Neural-network predictions for real and hypothetical materials (not calculations)

ML-r2SCAN+rVV10 predicts that Bi2 Cs3 K1 P7 Sc1 (space group Ibam) has a mean electron effective mass of 1.07 m_e.
ML-r2SCAN+rVV10 gives amorphous Te–Ga–Ti–Pb–O (12.1 at.% Te, 11 at.% Ga, 8.8 at.% Ti, 4.8 at.% Pb and 63.2 at.% O) (remark: a learned potential made the glass) a density of 5.41 g/cm³.
ML-r2SCAN predicts that SiO2 with a Hf3Pb overlayer (remark: a learned potential made the glass) has a unrelaxed work of separation of 0.96 J/m².
ML-HSE06 + SOC predicts that the junction between In0.6875Ga0.3125As0.5P0.5 and GaPSb (93.75% Sb), coherently strained to (110)-oriented InP (remark: this method failed a lab check) has a hole barrier from the first layer into the second of -0.97 eV.
ML-r2SCAN gives Cu1 K1 S1 Se3 Ti1 Zn1(011) (space group P-1) a surface energy of 0.19 J/m2.
ML-r2SCAN+rVV10 gives C12H12N2O2S2Zn (space group Fdd2) a hole mass of 6.9 m_e.
ML-r2SCAN gives In1 O7 P1 Pr1 Sc1 (space group P-1) (temp. 300 K) an isotopically pure lattice thermal conductivity of 3.3 W/(m K).
ML-r2SCAN+rVV10 gives the Td-MoTe2/single-layer PdS2 junction a unrelaxed work of separation of 0.28 J/m².
ML-r2SCAN+U predicts that K2NiF4 (space group Cm) has a hole mass of 20.9 m_e.
ML-r2SCAN predicts that the Si(111)–LaTe interface, with interfacial S has an interface energy of -0.04 J/m².
ML-r2SCAN+rVV10 predicts that amorphous Ag22Ga10Se68 (remark: a learned potential made the glass) has a formation energy of -0.10 eV/atom.
ML-r2SCAN gives Li3 Mo1 O4 (space group P-1) (remark: without LO-TO splitting) a highest zone-center phonon frequency of 762 cm-1.